Task: estimate the ML-r2SCAN+rVV10 result for a-Sr0.54Si0.37B0.09O1.42 (remark: a learned potential made the glass).
Answer: energy of formation from the elements -3.18 eV per atom

Task: estimate the ML-r2SCAN+rVV10 result for amorphous germanium lanthanum oxynitride (La/(Ge+La) = 0.21, N/(N+O) = 0.13) (remark: a learned potential made the glass).
Answer: energy of formation from the elements -1.96 eV per atom

Q: What does ML-r2SCAN+rVV10 give for amorphous Hf86Zr8Mg6 oxide (remark: a learned potential made the glass)?
A: The energy of formation from the elements is -3.70 eV per atom.

Task: estimate the ML-r2SCAN+rVV10 result for a-S0.46Zn0.26Ag0.2Te0.08 (remark: a learned potential made the glass).
Answer: energy of formation from the elements -0.39 eV per atom

Q: What does ML-r2SCAN+rVV10 give for amorphous silicon tin potassium oxynitride (Sn/(Si+Sn+K) = 0.17, K/(Si+Sn+K) = 0.12, N/(N+O) = 0.43) (remark: a learned potential made the glass)?
A: The energy of formation from the elements is -1.87 eV per atom.

Q: What does ML-r2SCAN+rVV10 give for amorphous Mg64Zr24Sr12 oxide (remark: a learned potential made the glass)?
A: The energy of formation from the elements is -3.15 eV per atom.

Q: What does ML-r2SCAN+rVV10 give for amorphous Al52Ge29Ta14In5 oxide (remark: a learned potential made the glass)?
A: The energy of formation from the elements is -2.64 eV per atom.

Q: What does ML-r2SCAN+rVV10 give for a-Te0.8As0.15Ga0.05 (remark: a learned potential made the glass)?
A: The energy of formation from the elements is 0.08 eV per atom.

Task: estimate the ML-r2SCAN+rVV10 result for a-Hf0.63Ta0.3Y0.07O2.12 (remark: a learned potential made the glass).
Answer: energy of formation from the elements -3.53 eV per atom

Q: What does ML-r2SCAN+rVV10 give for a-Ge0.84Hf0.16Ox (remark: a learned potential made the glass)?
A: The energy of formation from the elements is -2.01 eV per atom.

Task: estimate the ML-r2SCAN+rVV10 result for amorphous hafnium zirconium oxynitride (Zr/(Hf+Zr) = 0.32, N/(N+O) = 0.17) (remark: a learned potential made the glass).
Answer: energy of formation from the elements -3.34 eV per atom

Q: What does ML-r2SCAN+rVV10 give for amorphous Ga62Ba32In6 oxide (remark: a learned potential made the glass)?
A: The energy of formation from the elements is -2.35 eV per atom.